compound, theory, remark, effective work function (EWF) [eV]
crystalline RhMo gate on amorphous Al2O3, ML-r2SCAN, a learned potential made the glass; this method failed a lab check, 4.59
PtTl gate on amorphous ZrO2, ML-r2SCAN, a learned potential made the glass; this method failed a lab check, 4.20
Ru3Pd gate on amorphous SiO2, ML-r2SCAN, a learned potential made the glass; this method failed a lab check, 4.45
largely disordered Cu3Zr on amorphous ZrO2 with 2 O/nm² between them, ML-r2SCAN, a learned potential made the glass; this method failed a lab check, 3.73
Zr3Tl gate on amorphous HfSiO4, ML-r2SCAN, a learned potential made the glass; this method failed a lab check, 3.97
crystalline Ni3W on amorphous HfO2 with 7 O/nm² between them, ML-r2SCAN, a learned potential made the glass; this method failed a lab check, 5.03
largely disordered Y3Ru on amorphous ZrO2, ML-r2SCAN, a learned potential made the glass; this method failed a lab check, 3.50
crystalline Zr3AlC4 on amorphous HfSiO4, ML-r2SCAN, a learned potential made the glass; this method failed a lab check, 3.85
RuIn gate on amorphous Al2O3, ML-r2SCAN, a learned potential made the glass; this method failed a lab check, 4.03
Co3Zn gate on amorphous SiO2, ML-r2SCAN, a learned potential made the glass; this method failed a lab check, 4.01
Cd3Ru gate on amorphous ZrO2, ML-r2SCAN, a learned potential made the glass; this method failed a lab check, 3.87
Re3Zr gate on amorphous HfO2, ML-r2SCAN, a learned potential made the glass; this method failed a lab check, 3.73
crystalline Mo3WN4 on amorphous Al2O3, ML-r2SCAN, a learned potential made the glass; this method failed a lab check, 4.26
crystalline MoTiC2 on amorphous HfSiO4, ML-r2SCAN, a learned potential made the glass; this method failed a lab check, 4.55
Sn3Zn on amorphous ZrO2 with 2 O/nm² between them, ML-r2SCAN, a learned potential made the glass; this method failed a lab check, 4.38
"crystalline W3BaN4 gate on amorphous HfO2, with 4.5 O/nm² at the interface", ML-r2SCAN, a learned potential made the glass; this method failed a lab check, 4.15
"largely disordered NiTa gate on amorphous HfSiO4, with 2 O/nm² at the interface", ML-r2SCAN, a learned potential made the glass; this method failed a lab check, 4.34
largely disordered LaLi gate on amorphous ZrO2, ML-r2SCAN, a learned potential made the glass; this method failed a lab check, 3.52
Sn3Co gate on amorphous Al2O3, ML-r2SCAN, a learned potential made the glass; this method failed a lab check, 4.28
largely disordered Ni3Sr on amorphous HfSiO4 with 2 O/nm² between them, ML-r2SCAN, a learned potential made the glass; this method failed a lab check, 3.87
crystalline MgMo on amorphous ZrO2, ML-r2SCAN, a learned potential made the glass; this method failed a lab check, 3.58
Pt3Ti gate on amorphous SiO2, ML-r2SCAN, a learned potential made the glass; this method failed a lab check, 4.68
crystalline RuC gate on amorphous ZrO2, ML-r2SCAN, a learned potential made the glass; this method failed a lab check, 4.27
"crystalline MoTiN2 gate on amorphous ZrO2, with 4.5 O/nm² at the interface", ML-r2SCAN, a learned potential made the glass; this method failed a lab check, 5.01